| Compound | Symmetry | Functional | Im ε_inter at ħω = 5 eV |
|---|---|---|---|
| rhombohedral Zr4Sc8In2PSe17 | R3m | ML-r2SCAN | 8.11 |
| monoclinic Pt8Ga3Ge | Pm | ML-r2SCAN | 8.29 |
| cubic Mg2FeGa | Fm-3m | ML-r2SCAN | 5.62 |
| tetragonal La2Pt3RhBi4 | P-4m2 | ML-r2SCAN | 8.8 |
| orthorhombic Y7Cu14Si4PdPt24 | Imma | ML-r2SCAN | 6.69 |
| cubic HfFe4Al | F-43m | ML-r2SCAN | 9.3 |
| orthorhombic Zr5As | Amm2 | ML-r2SCAN | 9.1 |
| monoclinic Sc4Rh3 | C2/m | ML-r2SCAN | 11.2 |
| orthorhombic YNi3B2 | Immm | ML-r2SCAN | 7.62 |
| monoclinic Ca8NiAu2 | C2/m | ML-r2SCAN | 3.02 |
| triclinic V2Sb25Pd3Ru18W12 | P1 | ML-r2SCAN | 12.7 |
| tetragonal Ba2B3ZnAu4 | P-4m2 | ML-r2SCAN+rVV10 | 5.63 |